TiN(001)–SnO2-terminated cubic perovskite-structured BaSnO3(001) interface by ML-r²SCAN+rVV10 (remark: this method failed a lab check) -> Young–Dupré contact angle 81 deg
Ta(110) on NiSi2(111) (fluorite structure) by ML-r²SCAN+rVV10 (remark: this method failed a lab check) -> Young–Dupré contact angle 67 deg
Al3Sc(111)–rutile-structured RuO2(110) interface by ML-r²SCAN+rVV10 (remark: this method failed a lab check) -> Young–Dupré contact angle 5 deg
Be(0001)–CrB-structured NbB(010) interface by ML-r²SCAN+rVV10 (remark: this method failed a lab check) -> Young–Dupré contact angle 11 deg
Os(0001)–Ga2O3(01−12) (corundum type) interface by ML-r²SCAN+rVV10 (remark: this method failed a lab check) -> Young–Dupré contact angle 117 deg
Rh(111) on LaGaO3(010) (orthorhombic perovskite structure) by ML-r²SCAN+rVV10 (remark: this method failed a lab check) -> Young–Dupré contact angle 100 deg
CuZn(110)–Co2Si-structured Ni2Si(101) interface by ML-r²SCAN+rVV10 (remark: this method failed a lab check) -> Young–Dupré contact angle 8 deg
Cu(111)–rock salt-structured CaO(110) interface by ML-r²SCAN+rVV10 (remark: this method failed a lab check) -> Young–Dupré contact angle 103 deg